| Formula | Symmetry | Theory | Hole effective mass [m₀] |
|---|---|---|---|
| Pb9PtO11 | No. 75 | ML-r2SCAN+rVV10 | 3.5 |
| KTlCrO4 | No. 63 | ML-DFT-r2SCAN | 1.73 |
| K5Pt2H2S4O12Cl4F | No. 8 | ML-DFT-r2SCAN | 10.1 |
| Dy2Fe2Si3GeO14 | P-1 | ML-r2SCAN+U | 9.3 |
| LiBaNpTe3 | No. 63 | ML-r2SCAN+rVV10 | 1.14 |
| potassium zinc orthophosphate | No. 2 | ML-DFT-r2SCAN | 8.6 |
| Tl3Sr2PaTe6 | No. 12 | ML-DFT-r2SCAN | 0.59 |
| CuTiTaO5 | P-1 | ML-DFT-r2SCAN | 9.0 |